Calculated results with some random noise added

Crystal  Space group  System  Functional  Remark  Result
monoclinic HfO2  P21/c  La on Hf's site next to Sc on Hf's site  approximate HSE06 hybrid DFT  -  binding energy (positive if they attract) (La_Hf(-1) + Sc_Hf(-1) → La_Hf–Sc_Hf(-2)) 0.06 eV
4H-silicon carbide  -  F–C complex (F_C–C_Si)  approximate HSE06 hybrid DFT  -  binding energy (positive if they attract) (C_Si(0) + F_C(0) → C_Si–F_C(0)) 2.32 eV
gallium nitride  -  vacancy–vacancy complex (V_N–V_Ga)  approximate HSE06 hybrid DFT  -  binding energy (positive if they attract) (v_Ga(+1) + v_N(+2) → v_Ga–v_N(+3)) 2.18 eV
HfZrO4  Pc  vacancy of Hf next to interstitial H, an ordered alloy  approximate HSE06 hybrid DFT  the host may rearrange around v_Hf–H_i(0); v_Hf(0) can rearrange into a lower defect; the host may rearrange around v_Hf(0); v_Hf can rearrange into a lower defect  binding energy (positive if they attract) (between neutral defects) 4.94 eV
β-silicon nitride  #176  H–B complex (H_i–B_Si)  approximate HSE06 hybrid DFT  -  binding energy (positive if they attract) (between neutral defects) 4.34 eV
alpha-quartz SiO2  P3221  Hf on Si's site next to Mg on Si's site  approximate HSE06 hybrid DFT  -  binding energy (positive if they attract) (Hf_Si(0) + Mg_Si(-2) → Hf_Si–Mg_Si(-2)) 0.02 eV
β-gallium(III) oxide  -  S–Al complex (S_O–Al_Ga)  approximate HSE06 hybrid DFT  -  binding energy (positive if they attract) (between neutral defects) -0.38 eV
zinc-blende GaAs  F-43m  Cu on Ga's site next to Si on As's site  approximate HSE06 hybrid DFT  Cu_Ga–Si_As can rearrange into a lower defect  binding energy (positive if they attract) (Fermi level at mid-gap) -0.29 eV
magnesium oxide  -  Sc–Na complex (Sc_Mg–Na_Mg)  approximate HSE06 hybrid DFT  -  binding energy (positive if they attract) (Na_Mg(-1) + Sc_Mg(+1) → Na_Mg–Sc_Mg(0)) -0.03 eV
zircon-type hafnium silicate  -  vacancy–Al complex (V_O–Al_Si)  approximate HSE06 hybrid DFT  -  binding energy (positive if they attract) (between neutral defects) 3.44 eV
cubic scandia  -  N–F complex (N_O–F_O)  approximate HSE06 hybrid DFT  the host may rearrange around F_O–N_O(+5)  binding energy (positive if they attract) (F_O(+1) + N_O(+4) → F_O–N_O(+5)) -1.44 eV
zinc-blende ZnSe  F-43m  In on Zn's site next to Li on Zn's site  approximate HSE06 hybrid DFT  -  binding energy (positive if they attract) (In_Zn(+1) + Li_Zn(-1) → In_Zn–Li_Zn(0)) 0.44 eV
2H-tungsten diselenide  -  H–Nb complex (H_i–Nb_W)  approximate HSE06 hybrid DFT  -  binding energy (positive if they attract) (Nb_W(-1) + H_i(+1) → Nb_W–H_i(0)) 0.62 eV
germanium  -  O–vacancy complex (O_i–V_Ge)  approximate HSE06 hybrid DFT  -  binding energy (positive if they attract) (v_Ge(-1) + O_i(0) → v_Ge–O_i(-1)) 1.31 eV
monoclinic zirconium dioxide  -  Sr–C complex (Sr_Zr–C_O)  approximate HSE06 hybrid DFT  C_O–Sr_Zr(+4) is lower with its parts further apart; the host may rearrange around C_O–Sr_Zr(+4); C_O–Sr_Zr(+4) may not be converged; C_O(+6) may not be converged; the host may rearrange around Sr_Zr(+2)  binding energy (positive if they attract) (Fermi level at the host's own trapped hole's level) 0.22 eV
aluminum nitride  -  Zn–S complex (Zn_Al–S_N)  approximate HSE06 hybrid DFT  -  binding energy (positive if they attract) (Fermi level at the valence band's top) 0.14 eV